Machine-learning estimates, not calculations

CrB(010) with a Ti<sub>2</sub>C(110) overlayer by estimated r²SCAN+rVV10 => interfacial work of separation 4.86 J m⁻²
F-43m LiAlSi(100) on Pnma SrSnO3(010) by estimated r²SCAN+rVV10 => interfacial work of separation 3.15 J m⁻²
Pd<sub>5</sub>B<sub>2</sub>(100) with a W<sub>5</sub>Si<sub>3</sub>(101) overlayer by estimated r²SCAN+rVV10 => interfacial work of separation 4.1 J m⁻²
SnS<sub>2</sub>(0001) with a BaAg<sub>2</sub>(121) overlayer by estimated r²SCAN+rVV10 (remark: this method failed a lab check: work of separation) => interfacial work of separation 1.05 J m⁻²
Pt<sub>2</sub>Si<sub>3</sub>(0001) with a ScPt<sub>3</sub>(110) overlayer by estimated r²SCAN+rVV10 => interfacial work of separation 4.12 J m⁻²
GaTe(20-1) with an YZn(110) overlayer by estimated r²SCAN+rVV10 (remark: this method failed a lab check: work of separation) => interfacial work of separation 0.68 J m⁻²
Fm-3m Rh(110) on I-42d AgInTe2(110) by estimated r²SCAN+rVV10 (remark: this method failed a lab check: work of separation) => interfacial work of separation 2.49 J m⁻²
Sc(0001) on C-ended W2C(110) (ζ-Fe2N structure) by estimated r²SCAN+rVV10 (remark: this method has passed no lab check, and failed one on pairs that react) => interfacial work of separation 4.23 J m⁻²
TaBO<sub>4</sub>(100) with a SrZnF<sub>4</sub>(101) overlayer by estimated r²SCAN+rVV10 => interfacial work of separation 1.48 J m⁻²
Sr<sub>3</sub>V<sub>2</sub>O<sub>8</sub>(01-12) with a LiBr(100) overlayer by estimated r²SCAN+rVV10 => interfacial work of separation 0.68 J m⁻²
LaTaO<sub>4</sub>(100) with a DyCl<sub>3</sub>(010) overlayer by estimated r²SCAN+rVV10 => interfacial work of separation 0.45 J m⁻²
R-3m RbSmSe2(0001) on R-3m MgAl2Se4(0001) by estimated r²SCAN+rVV10 => interfacial work of separation 0.19 J m⁻²
Bi(0001) with a SrGa<sub>4</sub>(101) overlayer by estimated r²SCAN+rVV10 => interfacial work of separation 0.76 J m⁻²
W<sub>5</sub>Si<sub>3</sub>(101) with a Li(110) overlayer by estimated r²SCAN+rVV10 => interfacial work of separation 2.25 J m⁻²
PbTi<sub>3</sub>O<sub>7</sub>(001) with a Cu(100) overlayer by estimated r²SCAN+rVV10 (remark: this method failed a lab check: work of separation) => interfacial work of separation 1.12 J m⁻²
CuInSe<sub>2</sub>(110) with a Sn(100) overlayer by estimated r²SCAN+rVV10 (remark: this method failed a lab check: work of separation) => interfacial work of separation 0.61 J m⁻²
BiTaO<sub>4</sub>(010) with a hexagonal CuAlO<sub>2</sub>(11-20) overlayer by estimated r²SCAN+rVV10 => interfacial work of separation 1.06 J m⁻²
TaRu(101) with a Pb(100) overlayer by estimated r²SCAN+rVV10 => interfacial work of separation 2.25 J m⁻²
SrO<sub>2</sub>(001) with a hexagonal YSi<sub>2</sub>(10-10) overlayer by estimated r²SCAN+rVV10 (remark: this method failed a lab check: work of separation) => interfacial work of separation 2.73 J m⁻²
CuAlS<sub>2</sub>(101) with a Sr<sub>2</sub>B<sub>2</sub>O<sub>5</sub>(100) overlayer by estimated r²SCAN+rVV10 => interfacial work of separation 1.62 J m⁻²
Fm-3m LaN(100) on Fm-3m BaTe(100) by estimated r²SCAN+rVV10 => interfacial work of separation 0.5 J m⁻²
Tm(0001) with an YbIn(111) overlayer by estimated r²SCAN+rVV10 => interfacial work of separation 2.41 J m⁻²
MoB(001) with a V<sub>8</sub>N(100) overlayer by estimated r²SCAN+rVV10 => interfacial work of separation 5.99 J m⁻²
Ir(111) on ZrSi(210) (FeB structure) by estimated r²SCAN+rVV10 (remark: this method has passed no lab check, and failed one on pairs that react) => interfacial work of separation 4.27 J m⁻²